# Neural-network predictions for real and hypothetical materials (not first-principles results)

According to ML-r²SCAN+rVV10, the Ni(001)/MgWO4(−111) interface (remark: this method failed a lab check) has an ideal work of separation (W_sep) of 1.3 J m⁻².
According to ML-r²SCAN+rVV10, the Ta(110)/Pt2Si(100) interface (remark: this method failed a lab check) has an ideal work of separation (W_sep) of 4.4 J m⁻².
At the ML-r²SCAN+rVV10 level, the Os(0001)/MgTiO3(0001) interface (remark: this method failed a lab check) shows an ideal work of separation (W_sep) of 0.9 J m⁻².
At the ML-r²SCAN+rVV10 level, the La(111)/PdSi(111) interface (remark: this method failed a lab check) shows an ideal work of separation (W_sep) of 3.2 J m⁻².
According to ML-r²SCAN+rVV10, the Cu(111)/LaScO3(100) interface (remark: this method failed a lab check) has an ideal work of separation (W_sep) of 1.2 J m⁻².
At the ML-r²SCAN+rVV10 level, the Ru(0001)/NbC(001) interface (remark: this method failed a lab check) shows an ideal work of separation (W_sep) of 3.7 J m⁻².
At the ML-r²SCAN+rVV10 level, AgMg(110) on SrHfO3(001) (orthorhombic perovskite structure) (remark: this method failed a lab check) shows an ideal work of separation (W_sep) of 1.2 J m⁻².
According to ML-r²SCAN+rVV10, the Pb(001)/CuAlO2(01−12) interface (remark: this method failed a lab check) has an ideal work of separation (W_sep) of 0.5 J m⁻².
At the ML-r²SCAN+rVV10 level, the Tl(0001)/tetragonal zirconia-type HfO2(001) interface (remark: this method failed a lab check) shows an ideal work of separation (W_sep) of 0.4 J m⁻².
According to ML-r²SCAN+rVV10, the Au(001)/YOF(0001) interface (remark: this method failed a lab check) has an ideal work of separation (W_sep) of 0.5 J m⁻².
At the ML-r²SCAN+rVV10 level, the Pt3Sn(111)/Ga-ended Ti2GaC(0001) interface (remark: this method failed a lab check) shows an ideal work of separation (W_sep) of 3.2 J m⁻².
According to ML-r²SCAN+rVV10, the NiAl(110)/Sb2O3(100) interface (remark: this method failed a lab check) has an ideal work of separation (W_sep) of 0.4 J m⁻².